Estimates only: a machine-learned model predicted what each named method would give, and no value below is a calculation or measurement. Some random noise has been added.

The table lists the ML-hybrid DFT (HSE06) E_bind for neutral pair from neutral constituents (isolated defects minus complex) for the B(i)–Fe(i) complex in cubic ZnTe as 3.3 eV.
Here the binding energy (positive if they attract) (between neutral defects) for the Mn–vacancy complex (Mn_Zn–Vac_Zn) in InGaZnO₄ (P2/m, no. 10, ordered alloy phase) is given by ML-hybrid DFT (HSE06) as 3.7 eV.
ML-DFT (r2SCAN) interfacial dopant segregation energy for an extra Ta atom between lattice sites at the plane of contact between Zr2Si and Ge(111) (remark: an idealized interface): -3.6 eV.
The E_bind (positive if bound) for neutral pair from neutral constituents obtained with ML-hybrid DFT (HSE06) for Te on O's site next to interstitial Zn in bixbyite In2O3 (Ia-3) is 0.4 eV.
For Ag on the W sublattice directly beside H substituting for S in single-layer WS2, ML-hybrid DFT (HSE06) gives the neutral-state binding energy as 1.4 eV.
For the Ti–Mo complex (Ti(Ge)–Moᵢ) in diamond-cubic Ge (Fd3̄m, cubic), we find the ML-hybrid DFT (HSE06) pair binding energy for neutral defects (isolated defects minus complex) to be 1.7 eV.
Next is the dopant-decorated vacancy Al3CV in diamond cubic silicon, where ML-hybrid DFT (HSE06) puts the total association energy (energy released when the vacancy and all dopants come together, all species neutral) at 3.7 eV.
Estimated total association energy (energy released when the vacancy and all dopants come together, all species neutral) for the NBeV cluster in diamond-cubic germanium (No. 227) (ML-hybrid DFT (HSE06)): about 2.35 eV.
For a system consisting of Pt3Si (cementite type) on Ge(111) with an interstitial Mo atom at the interface (remark: an idealized interface), the ML-DFT (r2SCAN) solute segregation energy (energy with the dopant at its preferred interface site less that with it in the semiconductor) is -2.7 eV.
Using ML-hybrid DFT (HSE06), we find that the complex binding energy for neutral defects (positive means attraction) for Fe on Zn's site next to interstitial Co in wurtzite ZnO (P63mc) is about 2.0 eV.
For a system consisting of B occupying one Si site at the buried interface of ScCo-covered Si(110) (remark: an idealized interface), the ML-DFT (r2SCAN) segregation energy (minimum dopant energy over interface sites minus its energy within the semiconductor) is about -0.9 eV.
This section concerns a Ta dopant on a Zn site neighboring an As dopant on a S site in zinc-blende ZnS, whose binding energy (positive if they attract) (between neutral defects) in ML-hybrid DFT (HSE06) is 3.7 eV.
